The numbers that follow are not calculations or measurements: all are machine-learned estimates of what the specified method would give. Some random noise has been added.

Result for the Ag(001)/Nb2O5(111) (B-type pentoxide structure) junction incorporating S at a coverage of 0.42 ML (remark: this method failed a lab check: a work of adhesion's change between two substrates), ML-r2SCAN+rVV10 level, relaxed work of separation: about 0.36 J/m2.
For the Pt(001)/SrMoO4(112) (scheelite structure) interface after the addition of 9.3e14 atoms/cm² of N (remark: this method failed a lab check: a work of adhesion's change between two substrates), the work of separation (relaxed, with the impurity staying on whichever surface gives the lower energy) expected from ML-r2SCAN+rVV10 is 0.55 J/m².
The short answer is that the ML-r2SCAN relaxed work of separation for the V(110)/Hf-ended SrHfO3(101) (orthorhombic perovskite structure) interface after the addition of an amount of Cl equivalent to 0.38 ML (remark: not checked against measurements) is 0.0 J/m2.
If ML-r2SCAN+rVV10 is used for Cr(110) on rock salt-type TaN(001) with 10.4 atoms/nm² of C where the two meet (remark: this method has passed no lab check, and failed one on pairs that react), the resulting work of separation after relaxation is 3.3 J/m².
In the ML-r2SCAN description of TiN(001) deposited over 3.7e14 F atoms per square centimetre on LaAlO3(11-20) (rhombohedral perovskite structure) (remark: not checked against measurements), the relaxed work of separation (cost per unit area of detaching the film, with the impurity on the more favourable face) is 1.47 J/m².
Question: For La(111) on CrB-type VB(101) with B at a dose of 1.3e15 cm^-2 where the two meet (remark: this method has passed no lab check, and failed one on pairs that react), what is the interfacial work of separation (both surfaces relaxed, impurity retained by the one that binds it more strongly) in ML-r2SCAN+rVV10? Answer: 3.61 J/m2.
System: the Ag(111)/fluorite-type NiSi2(111) boundary decorated with 0.57 ML of S (remark: not checked against measurements); functional: ML-r2SCAN; relaxed interfacial work of separation: about 0.53 J/m2.
ML-r2SCAN+rVV10 relaxed film-substrate work of separation for the Fe(110)/HfC(001) (rock salt structure) interface with 6.7e14 Si atoms per square centimetre (remark: this method has passed no lab check, and failed one on pairs that react): about 2.51 J/m².
The short answer is that the ML-r2SCAN relaxed work of separation (cost per unit area of detaching the film, with the impurity on the more favourable face) for the Au(111)/NbN(001) (rock salt structure) boundary decorated with 12.2 atoms of P per square nanometre (remark: not checked against measurements) is 0.41 J/m².
Result for the W(110)-on-rutile-type IrO2(100) interface carrying S at an areal density of 14.2 nm^-2 (remark: this method has passed no lab check, and failed one on pairs that react), ML-r2SCAN+rVV10 level, work of adhesion (energy per area to part the interface into relaxed surfaces, leaving the impurity where the energy is lower): 1.08 J/m².
As for a layer of Cd(0001) on a substrate of HfC(001) (rock salt structure) with 2.8e14 atoms/cm² of N sandwiched between them (remark: this method has passed no lab check, and failed one on pairs that react), the relaxed separation energy per unit area with ML-r2SCAN+rVV10 comes out at 1.2 J/m².
Estimated work of separation for Cr(110) in contact with scheelite-type PbWO4(101) across an interface containing C impurities at 1.2e15 cm⁻² (remark: this method failed a lab check: a work of adhesion's change between two substrates) (ML-r2SCAN+rVV10): about 0.5 J/m².
For the film-substrate work of separation (including relaxation, with the impurity remaining on the surface where it is more stable) for Rh(001)/Sc2O3(110) (bixbyite structure) with an amount of S equivalent to 0.56 ML between film and substrate (remark: this method failed a lab check: a work of adhesion's change between two substrates), the ML-r2SCAN+rVV10 value is 0.6 J/m2.
We consider Ir(111) on delafossite-type PtCoO2(01-12) with Ti at 10.1 atoms per nm² between them (remark: not checked against measurements), for which the ML-r2SCAN relaxed work of adhesion is 4.1 J/m2.
Evaluating the relaxed separation work (lower of the values for leaving the impurity on the film or on the substrate) for an interface holding Si at a coverage of 3/4 ML between Au(111) and Ti-ended aluminium diboride-type TiB2(0001) (remark: this method has passed no lab check, and failed one on pairs that react) with ML-r2SCAN+rVV10 gives 2.84 J/m2.
In this work, the film-substrate work of separation (including relaxation, with the impurity remaining on the surface where it is more stable) for a film of Sr(111) on TaN-ended Ta2N(-12-11) (ε-Fe2N structure) with 12.7 Cl atoms per square nanometre at the interface (remark: not checked against measurements) at the ML-r2SCAN level is 0.3 J/m².
